Neural-network predictions for real and hypothetical materials (not first-principles results).

Q: What does ML-DFT-r2SCAN give for tetragonal Hf8Fe17Ge7 (space group I-4m2)?
A: The G-modulus is 83 GPa.

Task: estimate the ML-DFT-HSE06 result for a (1-10) slab of triclinic HgAlI4 (space group P-1) (from the bulk band edges).
Answer: ionization potential (IP) 6.62 eV

Task: estimate the ML-r2SCAN+rVV10 with HSE06 band edges result for an Au(001)/rock salt-structured KCl(110) stack.
Answer: Schottky barrier height for electrons 3.36 eV

Task: estimate the ML-DFT-r2SCAN result for triclinic Au2Si3Bi (space group P1).
Answer: G-modulus 30.1 GPa

Q: What does ML-RPBE give for a (101) slab of orthorhombic Ce10Ta5Ge9 (space group Pnma)?
A: The DFT-RPBE adsorption energy E_ads of H is -0.90 eV.

Task: estimate the ML-r2SCAN+rVV10 with HSE06 band edges result for Pt(001) on ZnTiO3(0001) (ilmenite structure).
Answer: Schottky barrier height for electrons 2.58 eV

Q: What does ML-r2SCAN+rVV10 give for rhombohedral As3Ta2S3 (space group R-3)?
A: The estimated bandgap energy is 0.00 eV.

Q: What does ML-DFT-r2SCAN give for Si(110) contacted by Ni2Ge, with Sr segregated at the interface?
A: The γ_int is 0.25 J/m².